Task: estimate the ML-r2SCAN meta-GGA result for Rh4CuZn3 [#20].
Answer: plasma frequency along the direction where it is lowest 4.40 eV